Estimated by a model fitted to DFT

Within estimated r2SCAN+rVV10, a film of hexagonal TaB₂(101̄2) on hcp Er(0001) is found to have a work of separation per unit area of 4 J m⁻².

Within estimated r2SCAN+rVV10, a film of cubic AlSb(100) on rhombohedral CuAlO₂(112̄0) is found to have a work of separation per unit area of 1.2 J m⁻².

a film of CrB-type TaB(111) on MAX-phase Zr₂InN(0001) was studied in estimated r2SCAN+rVV10, where its work of separation per unit area equals 4.7 J m⁻².

Pt(111) deposited on VSi-ended A15-structured V₃Si(001) was studied in estimated r2SCAN+rVV10 (remark: this method has passed no lab check, and failed one on pairs that react), where its interface separation energy equals 5.4 J m⁻².